Estimated by a model fitted to DFT

{"formula": "4H-SiC", "sg": "P63mc", "case": "vacancy of Si next to interstitial Fe", "xc": "estimated HSE06", "remark": "shallow levels aren't counted", "E(-1/-2) − E_VBM [eV]": 2.25}